Machine-learning estimates, not calculations

Formula; Space group; Case; Method; Result
SiC (silicon carbide); F-43m, no. 216; C-vacancy-assisted migration of C-site vanadium, 3C, charge state -1; surrogate DFT-r2SCAN; migration barrier 4.92 eV
diamond; -; mobile interstitial Ti with charge +2; surrogate HSE06; activation energy for migration 2.13 eV
WS2; -; mobile interstitial Ba, q = +2, bulk 2H; ML-r2SCAN; rate-limiting migration barrier 1.48 eV
Cu2O; -; Nb atom at an interstitial site in the 0 charge state, cuprite; estimated HSE06; diffusion barrier 0.66 eV
SnO2; P42/mnm; interstitial Fe atom carrying total charge +4, rutile; surrogate HSE06; migration barrier 1.36 eV
tetragonal ZrO2; -; B_i with charge -1; ML-estimated HSE06; hopping barrier for long-range diffusion 1.71 eV
Cu; -; Te on the Cu site paired with a Cu vacancy, fcc; surrogate r2SCAN; long-range migration barrier 0.83 eV
rock-salt TiN; -; Co_N–V_N pair; estimated r2SCAN; migration energy 3.72 eV